monolayer PdS2/HfSiS interface; ML-r²SCAN+rVV10 with HSE06 band edges (remark: this method failed a lab check); electron barrier 0.76 eV
ZrSe2(0001) grown on KDyS2(10-14); ML-r²SCAN+rVV10 with HSE06 band edges (remark: 4f levels left out); valence offset (film less substrate) -0.13 eV
tetragonal Zr2NiPtCu2In2 (P-4m2); ML-r2SCAN; plasma frequency 3.31 eV
cubic CuAuHg (F-43m), neutral missing mercury atom, μ_Hg at the Hg-rich limit; ML-r2SCAN; formation energy 0.49 eV